A fitted model's guesses for real and hypothetical materials (not simulated directly).

trigonal MgCl₂ (0001)/trigonal Sm₂O₂S (01-11) heterojunction / ML-r2SCAN+rVV10 with HSE06 band edges (remark: 4f levels left out) / hole barrier from MgCl₂ into Sm₂O₂S -3.38 eV